Estimates from a network trained on simulations for materials that may not exist

ML-HSE06 run on monoclinic C₁₃H₁₇BrN₂O (space group P2₁, #4) finished: estimated E_gap = 4.56 eV
ML-G0W0 with spin-orbit coupling run on tetragonal Ag₈Al₈TeS₁₅ (space group I-4m2, #119) finished: estimated E_gap = 2.88 eV